Values estimated by a neural network

ML-r²SCAN run on Ba2MgGaSi2Rh2 (P4/mmm, no. 123) finished: imaginary part of the dielectric constant due to interband transitions at 1.5 eV = 15.1
ML-r²SCAN run on Ca2SrSc2 (C2/m, no. 12) finished: imaginary part of the dielectric constant due to interband transitions at 1.5 eV = 16.7
ML-r²SCAN run on Y3Rh8Pt (R-3m, no. 166) finished: imaginary part of the dielectric constant due to interband transitions at 1.5 eV = 42.4
ML-r²SCAN run on Ta4Ru5Fe (P4/mmm, no. 123) finished: imaginary part of the dielectric constant due to interband transitions at 1.5 eV = 25.0
ML-r²SCAN run on TaNb2Co9 (R-3m) finished: imaginary part of the dielectric constant due to interband transitions at 1.5 eV = 41.3
ML-r²SCAN run on Hf2Ti2B2IrPt (C2, no. 5) finished: imaginary part of the dielectric constant due to interband transitions at 1.5 eV = 27.4
ML-r²SCAN run on Cu4AuAl3 (Pmma, no. 51) finished: imaginary part of the dielectric constant due to interband transitions at 1.5 eV = 22.9
ML-r²SCAN+rVV10 run on Ca9Bi6PdNF4 (Fmmm, no. 69) finished: imaginary part of the dielectric constant due to interband transitions at 1.5 eV = 4.88
ML-r²SCAN run on Rh6Ga5Al (Immm, no. 71) finished: imaginary part of the dielectric constant due to interband transitions at 1.5 eV = 15.9
ML-r²SCAN run on Ba3Cu8Si4Ir3 (P-31m, no. 162) finished: imaginary part of the dielectric constant due to interband transitions at 1.5 eV = 17.1
ML-r²SCAN run on HfV4GeCN (P1, no. 1) finished: imaginary part of the dielectric constant due to interband transitions at 1.5 eV = 28.7
ML-r²SCAN run on MoVCu2Si4 (R3m) finished: imaginary part of the dielectric constant due to interband transitions at 1.5 eV = 21.6